To the reader: each result here is what a machine-learned model estimates the named functional would give, not a calculation or measurement. Some random noise has been added.

We consider a pair of adjacent defects in monoclinic HfO2 comprising Cu at an interstitial site and substitutional Sn on the Hf site, for which the estimated HSE06 pair binding energy (neutral charge states, negative if unbound) is about 0.9 eV.
The estimated HSE06 pair binding energy (neutral charge states, negative if unbound) for the nearest-neighbour pair of C occupying one N site and B at an interstitial site in wurtzite AlN is about 5.6 eV.
This section concerns a single Cr atom replacing Mg immediately neighbouring substitutional S on the O site in rock-salt MgO, whose pairing energy (isolated neutral defects minus neutral pair, positive if bound) in estimated HSE06 is about 0.57 eV.
The pair binding energy that estimated HSE06 assigns to the 1NN complex of B at a site normally held by Ge with interstitial Zn in germanium (remark: all defects neutral) is 0.98 eV.
For the Be-on-Ge substitution placed at the V3Ge-on-Ge(110) interface (remark: an idealized interface), we find the estimated r2SCAN interfacial segregation energy (energy at the preferred interface site, taking the semiconductor interior as zero) to be -0.5 eV.
Estimated interfacial segregation energy for Si occupying one Ge site located at the Ge(001)/V3Si boundary (remark: an idealized interface) (estimated r2SCAN): about -0.75 eV.
